Properties predicted by machine learning:

When SrSnO3/BiAl0.25Sc0.75O3 on SrZr0.75Sn0.25O3(001) is calculated with an ML model of a dielectric-dependent hybrid + spin-orbit coupling (remark: this method failed a lab check), the hole barrier from the first layer into the second is -1.31 eV.
When La0.5Bi0.5Al0.25Sc0.75O3/LaYO3 on NaNbO3(001) is calculated with an ML model of a dielectric-dependent hybrid + spin-orbit coupling (remark: this method failed a lab check), the hole barrier from the first layer into the second is 0.73 eV.